Neural-network predictions for materials that may not exist:

[ML-DFT-r2SCAN] KZr2S4 [Fd-3m, cubic]: imaginary dielectric function ε2 (interband only) at 1.25 eV = 0.317
[ML-DFT-r2SCAN] Y3Ag2In4 [C2/m, monoclinic]: imaginary dielectric function ε2 (interband only) at 1.25 eV = 25.7
[ML-DFT-r2SCAN] La2AuCu5 [Cmcm]: imaginary dielectric function ε2 (interband only) at 1.25 eV = 34.0
[ML-DFT-r2SCAN] TbY9In10IrAu3 [P3m1, trigonal]: imaginary dielectric function ε2 (interband only) at 1.25 eV = 29.3
[ML-DFT-r2SCAN] Y6AsSe5 [C2/m, monoclinic]: imaginary dielectric function ε2 (interband only) at 1.25 eV = 4.49
[ML-DFT-r2SCAN] Sc8As3Te4S [R-3m, rhombohedral]: imaginary dielectric function ε2 (interband only) at 1.25 eV = 7.5
[ML-DFT-r2SCAN] HfYNb2C3 [Cm, monoclinic]: imaginary dielectric function ε2 (interband only) at 1.25 eV = 21.0
[ML-DFT-r2SCAN] LiTa3Os4 [Im-3m, cubic]: imaginary dielectric function ε2 (interband only) at 1.25 eV = 22.1
[ML-DFT-r2SCAN] MnPt4 [I4/m]: imaginary dielectric function ε2 (interband only) at 1.25 eV = 52.3
[ML-DFT-r2SCAN] W2Cu3Rh4 [C2/m, monoclinic]: imaginary dielectric function ε2 (interband only) at 1.25 eV = 42.7
[ML-DFT-r2SCAN] Zn4Ir3Sn [Pmm2, orthorhombic]: imaginary dielectric function ε2 (interband only) at 1.25 eV = 24.6
[ML-DFT-r2SCAN] Si2ZrNbO [P4/mmm]: imaginary dielectric function ε2 (interband only) at 1.25 eV = 23.1
[ML-DFT-r2SCAN] SrMg3Ga2 [Immm, orthorhombic]: imaginary dielectric function ε2 (interband only) at 1.25 eV = 23.9
[ML-DFT-r2SCAN] Ba3FeIn [P63/mmc, hexagonal]: imaginary dielectric function ε2 (interband only) at 1.25 eV = 20.7
[ML-DFT-r2SCAN] Hf4Zr2TeSe [P-42m, tetragonal]: imaginary dielectric function ε2 (interband only) at 1.25 eV = 27.2
[ML-DFT-r2SCAN] LaRhPdSnGa [P4/nmm, tetragonal]: imaginary dielectric function ε2 (interband only) at 1.25 eV = 23.9
[ML-DFT-r2SCAN] La3Mg2Ga3 [Cmcm, orthorhombic]: imaginary dielectric function ε2 (interband only) at 1.25 eV = 31.8
[ML-DFT-r2SCAN] CoPd2Au [P4/mmm, tetragonal]: imaginary dielectric function ε2 (interband only) at 1.25 eV = 32.6
[ML-DFT-r2SCAN] CaPdSi [Pnma, orthorhombic]: imaginary dielectric function ε2 (interband only) at 1.25 eV = 22.7
[ML-DFT-r2SCAN] Pt3CF3 [P21/m, monoclinic]: imaginary dielectric function ε2 (interband only) at 1.25 eV = 8.3
[ML-DFT-r2SCAN] ScAu5Pd6 [Immm]: imaginary dielectric function ε2 (interband only) at 1.25 eV = 29.9
[ML-DFT-r2SCAN] SrPd2Cu3 [P6/mmm, hexagonal]: imaginary dielectric function ε2 (interband only) at 1.25 eV = 21.2
[ML-DFT-r2SCAN] Lu7Sc5Tl6Si14Ir14 [I-4m2, tetragonal]: imaginary dielectric function ε2 (interband only) at 1.25 eV = 20.1
[ML-DFT-r2SCAN] Ca4Zn6Ni5W3C [P-4m2, tetragonal]: imaginary dielectric function ε2 (interband only) at 1.25 eV = 30.4